{"compound": "amorphous alumina with a CaNi metal gate, with 7 O/nm² at the interface", "method": "ML-r²SCAN", "remark": "a learned potential made the glass; this method failed a lab check", "metal gate effective work function [eV]": 3.44}
{"compound": "Cd0.375Mg0.625Se0.0625Te0.9375/CdTe on CdTe(110)", "method": "ML-HSE06 + SOC", "remark": "this method failed a lab check", "valence-band edge of Cd0.375Mg0.625Se0.0625Te0.9375 above that of CdTe [eV]": -0.42}
{"compound": "rutile iridium oxide (100)/monoclinic copper germanium sulfide (010)", "method": "ML-r2SCAN+rVV10 with HSE06 band edges", "remark": "this method failed a lab check", "electron barrier height [eV]": 0.54}
{"compound": "cubic sodium fluoride (100)/monoclinic neodymium diselenide (100) heterojunction", "method": "ML-r2SCAN+rVV10 with HSE06 band edges", "remark": "4f levels left out", "valence-band edge of NaF above that of NdSe2 [eV]": -4.52}
{"compound": "GaAs0.6875P0.3125/AlP on GaAs(001)", "method": "ML-HSE06 + SOC", "remark": "this method failed a lab check", "conduction-band edge of AlP above that of GaAs0.6875P0.3125 [eV]": -0.50}
{"compound": "amorphous silica with an In3W metal gate", "method": "ML-r²SCAN", "remark": "a learned potential made the glass; this method failed a lab check", "metal gate effective work function [eV]": 4.12}
{"compound": "yttrium monosulfide–α-Ga2O3(0001) interface", "method": "ML-r2SCAN with HSE06 band edges", "remark": "this method failed a lab check", "electron barrier height [eV]": 0.18}
{"compound": "monolayer GaSe on Re(10-10)", "method": "ML-r2SCAN+rVV10 with HSE06 band edges", "remark": "this method failed a lab check", "electron barrier height [eV]": 1.12}